At the ML-HSE06 level, a (101)-oriented Ba₂ReO₅ surface (space group Pnma, no. 62) (from the bulk band edges) shows an ionization potential of 2.92 eV.
According to ML-r²SCAN+rVV10, K₄In₂Se₅ (space group P1̄, no. 2) has a bulk modulus of 19.9 GPa.